Learned estimates of DFT results:

With ML-DFT-r2SCAN, we obtain for Na2MgCdP2 (P3m1) an elastic constant C11 of 103 GPa. With ML-DFT-r2SCAN, we obtain for La6RhIr2 (C2/c) an elastic constant C11 of 59 GPa. With ML-DFT-r2SCAN, we obtain for Sr3MgSn3 (Pmmn, #59) an elastic constant C11 of 66 GPa. Calculations on Ra2AgCoO4 (P4/mmm) with ML-DFT-r2SCAN yield an elastic constant C11 of 143 GPa. Calculations on La8Sc6In7Se3O (P1, #1) with ML-DFT-r2SCAN yield an elastic constant C11 of 91 GPa. Calculations on Hf4Ge5Mo (C2/m, #12) with ML-DFT-r2SCAN yield an elastic constant C11 of 228 GPa. Calculations on Si4SeS (P63/mmc) with ML-DFT-r2SCAN yield an elastic constant C11 of 172 GPa. Calculations on NiSc2O4 (R-3m, #166) with ML-r2SCAN+U yield an elastic constant C11 of 279 GPa. Calculations on Y6Tl2Se5S5 (Cm, #8) with ML-DFT-r2SCAN yield an elastic constant C11 of 83 GPa. Calculations on GaSiAgS3O (Cmc2_1, #36) with ML-DFT-r2SCAN yield an elastic constant C11 of 87 GPa. Calculations on MnTl3VCrInBr12 (P-1) with ML-r2SCAN+U+rVV10 yield an elastic constant C11 of 38 GPa. With ML-r2SCAN+rVV10, we obtain for Y2AlSbAs (P2_1/m, #11) an elastic constant C11 of 114 GPa.